melt-quenched amorphous AlO₀.₆₁N₀.₅₉ / ML-r²SCAN+rVV10 (remark: a learned potential made the glass) / E: 201 GPa
melt-quenched amorphous Se₅₁W₃₄Si₁₅ / ML-r²SCAN+rVV10 (remark: a learned potential made the glass) / E: 52 GPa
melt-quenched amorphous Te₅₁Se₃₈Sb₈Ge₃ / ML-r²SCAN+rVV10 (remark: a learned potential made the glass) / E: 18 GPa
melt-quenched amorphous Te₆₉Zr₃₁ / ML-r²SCAN+rVV10 (remark: a learned potential made the glass) / E: 31 GPa
amorphous Al66Ba34 oxynitride with 25% N / ML-r²SCAN+rVV10 (remark: a learned potential made the glass) / E: 86 GPa
melt-quenched amorphous Te₆₄Ge₁₉Se₁₇ / ML-r²SCAN+rVV10 (remark: a learned potential made the glass) / E: 18 GPa
melt-quenched amorphous Si₀.₇₉Al₀.₂₁O₁.₇₆N₀.₀₉ / ML-r²SCAN+rVV10 (remark: a learned potential made the glass) / E: 82 GPa
amorphous Ga41As36Bi23 oxide / ML-r²SCAN+rVV10 (remark: a learned potential made the glass) / E: 60 GPa
melt-quenched amorphous Te₃₉As₃₁Ge₃₀ / ML-r²SCAN+rVV10 (remark: a learned potential made the glass) / E: 27 GPa
melt-quenched amorphous ZrO₂-Y₂O₃ (molar ratio 69.3:30.7) / ML-r²SCAN+rVV10 (remark: a learned potential made the glass) / E: 129 GPa
a-Fe₆₅Co₂₇Nb₈ / ML-r2SCAN (remark: a learned potential made the glass; the modulus is about 15% above a fully relaxed glass's) / E: 154 GPa
melt-quenched amorphous Se₃₉S₃₆Ge₂₂Pd₃ / ML-r²SCAN+rVV10 (remark: a learned potential made the glass) / E: 13 GPa
melt-quenched amorphous Se₃₆Te₃₂Ge₂₅P₇ / ML-r²SCAN+rVV10 (remark: a learned potential made the glass) / E: 18 GPa
a-Zr₆₇Ni₂₀Hf₁₃ / ML-r2SCAN (remark: a learned potential made the glass; the modulus is about 15% above a fully relaxed glass's) / E: 70 GPa
melt-quenched amorphous Si₀.₉₄Mg₀.₀₆O₁.₅₁N₀.₂₉ / ML-r²SCAN+rVV10 (remark: a learned potential made the glass) / E: 93 GPa
melt-quenched amorphous H₄₉As₄₃Sn₈ / ML-r²SCAN+rVV10 (remark: a learned potential made the glass) / E: 35 GPa
melt-quenched amorphous Te₄₇In₃₁Si₂₂ / ML-r²SCAN+rVV10 (remark: a learned potential made the glass) / E: 28 GPa
a-W₇₀Co₁₅Nb₁₅ / ML-r2SCAN (remark: a learned potential made the glass; the modulus is about 15% above a fully relaxed glass's) / E: 196 GPa
amorphous Si90B10 oxynitride with 10% N / ML-r²SCAN+rVV10 (remark: a learned potential made the glass) / E: 74 GPa
amorphous Mg63Sn37 oxide / ML-r²SCAN+rVV10 (remark: a learned potential made the glass) / E: 132 GPa
amorphous Si65Mg25Y10 oxynitride with 20% N / ML-r²SCAN+rVV10 (remark: a learned potential made the glass) / E: 111 GPa
melt-quenched amorphous Pb₃₇Sb₂₄As₂₁Ge₁₈ / ML-r²SCAN+rVV10 (remark: a learned potential made the glass) / E: 32 GPa
amorphous La55Hf26Al19 oxide / ML-r²SCAN+rVV10 (remark: a learned potential made the glass) / E: 98 GPa
melt-quenched amorphous Al₀.₆₁Si₀.₃Hf₀.₀₉O₁.₄₅N₀.₁₆ / ML-r²SCAN+rVV10 (remark: a learned potential made the glass) / E: 136 GPa